Ta₂Fe₄GaAl (P4/mmm) by ML-r2SCAN -> mean electron effective mass 0.90 electron masses
ScSi4C4N (R3m), temperature: 300 by ML-r2SCAN -> mean lattice thermal conductivity with one isotope of each element at 300 K by the Boltzmann equation in r2SCAN 139 W/(m K)
ScPtGe (Pnma), (001) slab by ML-RPBE -> adsorption energy of H by RPBE -0.36 eV
SrZr24CuPtO49 (Imma) by ML-r2SCAN -> mean electron effective mass 13.8 electron masses
Mn₄CdPo₄Te (I-4), interstitial S atom by an ML model of the study of a defect (r²SCAN, against HSE06's band edges) (remark: further charges may be stable) -> defect's formation energy in mid-gap, under the growth that favours it 1.75 eV
HfSe₂ (R-3m), Sb-on-Se substitution by ML-HSE06 (remark: further charges may be stable) -> transition level above valence band (0/-1) 0.49 eV
amorphous SiO2/HfO2 with an oxide layer of 75% Pb and 25% Mg by ML-r2SCAN (remark: a learned potential made the glass; this method failed a lab check; the HfO2 is largely crystalline) -> threshold shift -0.817 V
Ca₂Sc₂Si₂O (I4/mmm) by ML-HSE06 -> predicted band gap 0.00 eV
La3V12Ga18Ni2Ge8 (C2/m) by ML-r2SCAN -> shear modulus 83 GPa
B3O26As3 (R3m) by ML-HSE06 -> predicted band gap 2.99 eV
amorphous Si89B11 oxynitride with 80% N by ML-r²SCAN+rVV10 (remark: a learned potential made the glass) -> density 2.88 g/cm³
Al₂Ge (Cmcm) by ML-r2SCAN -> bulk modulus 78 GPa